These calculated values have been blurred a little, so none is exact.

In this work, the 2D migration barrier in the (0 0 1) plane for diffusion of interstitial Ag in molybdenum sulfide (MoS2) (P63/mmc, bulk 2H, q=+1) at the approximate HSE06 hybrid DFT level is 0.3 eV.
The predicted migration barrier in all three dimensions for diffusion of interstitial Be in Si (Fd-3m, diamond-cubic, q=+2) (remark: The lowest form's or the saddle's largest moves, in the smaller cell and then in HSE06, add up to over 0.8 Å, so HSE06's value is less sure), using approximate HSE06 hybrid DFT, is 0.5 eV.
Method: approximate r2SCAN meta-GGA; property: migration barrier in all three dimensions; structure: Ga migration by the vacancy mechanism in Mo (Im-3m, bcc, on Mo's site, paired with a vacancy of Mo); value: 1.07 eV.
Note on Zr migration by the vacancy mechanism in AlN (P63mc, wurtzite, on Al's site, paired with a vacancy of Al, charge -2): migration barrier in all three dimensions with approximate HSE06 hybrid DFT is about 2.88 eV.
Q: What is the approximate HSE06 hybrid DFT 2D migration barrier in the (0 0 1) plane for diffusion of interstitial Ru in YOF (R-3m, rhombohedral, q=+1, unpaired electrons: 1) (remark: The lowest form's or the saddle's largest moves, in the smaller cell and then in HSE06, add up to over 0.8 Å, so HSE06's value is less sure)? A: 2.9 eV.
Approximate r2SCAN meta-GGA puts the 2D migration barrier in the (0 0 1) plane for diffusion of interstitial Au in lithium tantalum oxide (LiTaO3) (R3c, rhombohedral, q=+1) (remark: The r2SCAN search in 80 sites also met a path whose top is at only about 1.3 eV) at 2.4 eV.
The approximate r2SCAN meta-GGA number for the ΔEm ([0 0 1] direction) of diffusion of interstitial Pd in Si2N2O (Cmc21, orthorhombic, q=0) is about 0.2 eV.
Density functional theory with approximate r2SCAN meta-GGA puts the 2D migration barrier in the (1 0 0) plane for F migration by the vacancy mechanism in ZrO2 (P21/c, monoclinic, on O's site, paired with a vacancy of O, charge +1) at 2.59 eV.
Based on approximate HSE06 hybrid DFT, the migration barrier in all three dimensions for Ga migration by the vacancy mechanism in BN (F-43m, zinc-blende, on B's site, paired with a vacancy of B, charge -3) is estimated at 3.52 eV.
Result for diffusion of interstitial Ta in lanthanum oxide (La2O3) (P-3m1, hexagonal, q=+5), approximate r2SCAN meta-GGA level, 2D migration barrier in the (0 0 1) plane: about 1.7 eV.
Density functional theory with approximate HSE06 hybrid DFT puts the 2D migration barrier in the (0 0 1) plane for migration of the N_Se–V_Se pair in tungsten selenide (WSe2) (P63/mmc, bulk 2H, q=-1) at about 3.00 eV.
For reference, the approximate HSE06 hybrid DFT migration barrier in all three dimensions for migration of the In_Al–V_Al pair in aluminum arsenide (AlAs) (F-43m, zinc-blende, q=-3) is 2.0 eV.
The migration barrier in all three dimensions obtained with approximate r2SCAN meta-GGA for diffusion of interstitial Ni in strontium titanium oxide (SrTiO3) (I4/mcm, tetragonal, q=+2) (remark: At the highest saddle the closed shell isn't the lowest electronic state; If the spin changes on the way, to 2 unpaired electrons, the barrier in r2SCAN could be as low as 1.77 eV; If the spin changes on the way, to 2 unpaired electrons, the barrier in HSE06 could be as low as 1.78 eV) is about 2.7 eV.
Based on approximate HSE06 hybrid DFT, the migration barrier in all three dimensions for diffusion of interstitial Br in magnesium oxide (MgO) (Fm-3m, rock-salt, q=+1) (remark: The lowest form's or the saddle's largest moves, in the smaller cell and then in HSE06, add up to over 0.8 Å, so HSE06's value is less sure) is estimated at 2.3 eV.
With exchange and correlation described by approximate r2SCAN meta-GGA, the migration barrier in all three dimensions for O migration by the interstitial mechanism in CaF2 (Fm-3m, fluorite-type, charge 0) is about 0.34 eV.
Next is diffusion of interstitial B in tungsten selenide (WSe2) (P63/mmc, bulk 2H, q=-1), where approximate r2SCAN meta-GGA puts the 2D migration barrier in the (0 0 1) plane at about 1.35 eV.
